# Output of a DFT surrogate for materials that may not exist (not calculations)

With ML-r²SCAN with HSE06 band edges, we obtain for an Er/AlN(0001) Schottky contact (remark: this method failed a lab check; 4f levels left out) an n-type Schottky barrier height of 2.15 eV.

With ML-DFT-r2SCAN, we obtain for the (131) face of NaAg3O4 (space group Cmmm, #65) a vacuum work function of 5.14 eV.

With ML-DFT-r2SCAN, we obtain for the (103) face of HfCo3Al2 (space group P4/mmm, #123) a vacuum work function of 4.56 eV.

Calculations on the monoclinic ZrS3(001)/rhombohedral YOF(0001) interface with ML-r²SCAN+rVV10 with HSE06 band edges yield a valence band offset (film relative to the substrate) of 0.60 eV.

Calculations on Sn16Ge8Te14Se3S7 (space group R3m) with ML-HSE06 with spin-orbit coupling where it matters, over all directions yield a me* of 0.241 m0.

Calculations on Rb4NaCe3S8 (space group R-3m, #166) with ML-r²SCAN+rVV10 yield a B0 of 38.1 GPa.

With ML-r²SCAN and r²SCAN+rVV10, we obtain for Rb2Y2SnS6 (space group C2/m, #12) an ε∞ of 4.69.

With ML-PBEsol with spin–orbit coupling, we obtain for Y3AlC (space group Pm-3m) an electrical resistivity at 300 K of 75 μΩ cm.